Learned estimates of DFT results for materials that may not exist (not first-principles results):

We ran ML-r2SCAN+rVV10 with HSE06 band edges on orthorhombic GeF2(100) grown on antifluorite Na2O(110), fit 2 and found that its valence band offset ΔE_v (positive if lower in Na2O) is -0.3 eV.